Machine-learning estimates, not calculations

HfO₂ (P2₁/c), diffusion of interstitial Ag, monoclinic, net charge 0 by ML-estimated r²SCAN → migration barrier 2.05 eV